# Predictions of a model fitted to DFT for materials that may not exist (not calculations)

[ML-HSE06+SOC] Al0.9375Ga0.0625As0.75Sb0.25/In0.75Al0.25As0.8125P0.1875 grown on GaAs(001) (remark: this method failed a lab check): conduction-band offset (In0.75Al0.25As0.8125P0.1875 minus Al0.9375Ga0.0625As0.75Sb0.25) = -0.27 eV
[ML-r²SCAN+U] NiFeTlF6 [P-31c]: hole mass = 2.06 m0
[ML-r2SCAN] HfPt2Ge [Fm-3m]: heat of formation = -0.70 eV/atom
[ML-HSE06] Pb2BiCuGeTaO9 [P3c1]: predicted bandgap energy = 2.50 eV
[ML-HSE06+SOC] AlAsSb (12.5% Sb)/AlInAs (25% Al) grown on InP(001) (remark: this method failed a lab check): valence-band offset (AlAs0.875Sb0.125 minus Al0.25In0.75As) = -0.17 eV
[ML-r²SCAN with HSE06 band edges] Zr2Rh/AlGaAs2(110) (remark: this method failed a lab check): E_c − E_F at the interface = 0.70 eV
[ML-r2SCAN] NiGa2O4 [P21/c], Ni and Ga on each other's sites, charge: 0: energy cost of swapping two nearby atoms = 0.81 eV
[ML-r²SCAN+rVV10] amorphous La2O3/HfO2-doped ZrO2 (10.5 mol% La2O3 and 9.9 mol% HfO2) (remark: a learned potential made the glass): formation energy E_f = -3.71 eV/atom
[ML-r2SCAN] AlPO4 [P3121], neutral vacant P site (Va_{P}), μ_P at the P-rich limit: formation enthalpy = 13.68 eV
[an ML model of a learned potential] amorphous Ga9Ge17S51Te23: density ρ = 3.64 g/cm3
[ML-r²SCAN+rVV10 with HSE06 band edges] monolayer MoSi2N4 on a RhTe2 electrode (remark: this method failed a lab check): E_c − E_F at the interface = 1.43 eV
[ML-r²SCAN with HSE06 band edges] Si3N4 [P31c], Si-site Al (Al_{Si}) (remark: further charges may be stable): (0/−1) CTL above the VBM = 1.00 eV
[ML-r²SCAN with hybrid band edges] GaN with an a-Zr0.7Sr0.3O1.7 overlayer (remark: a learned potential made the glass; this method failed a lab check): conduction band offset (CBO, Zr0.7Sr0.3O1.7 minus GaN) = 1.73 eV
[ML-r2SCAN] YAs/InAlP2(110): specific interfacial energy = 0.38 J m-2
[ML-r²SCAN+rVV10] amorphous HfO2-Al2O3-ZrO2 (16.3 mol% Al2O3 and 15.1 mol% ZrO2, balance HfO2) (remark: a learned potential made the glass): density ρ = 7.58 g/cm3
[ML-r²SCAN with HSE06 band edges] TiAl2 on diamond(001) (remark: this method failed a lab check): E_c − E_F at the interface = 3.82 eV